Calculated results with some random noise added

Within approximate HSE06, O(N) diffusing via V(N) in the +2 charge state in AlN (wurtzite) (remark: The guest and the vacancy have formal charges of one sign, so they may repel, and be kept together only by the definition) is found to have an activation energy for migration (within the (0 0 1) plane) of 4.48 eV. Within approximate HSE06, a complex of the Li_i defect and a single S atom replacing O at nearest-neighbour separation in baddeleyite-type HfO2 (remark: S_O–Li_i(+5) may not be converged; a level of S_O–Li_i may be missing) is found to have a transition level for +5/+3 relative to the VBM of 0.85 eV. Within approximate HSE06, one Zn atom in place of a host Ga atom in the first coordination shell of one Sn atom in place of a host Ga atom in crystalline InGaZnO4, with Ga and Zn ordered in rows is found to have a thermodynamic charge transition level (+1/0) from the valence band of 0.37 eV. Within approximate HSE06, platinum migration by the interstitial mechanism in LiTaO3 (space group R3c) (rhombohedral, charge +2) is found to have an energy barrier for diffusion (excluding formation) (in all three dimensions) of 1.84 eV.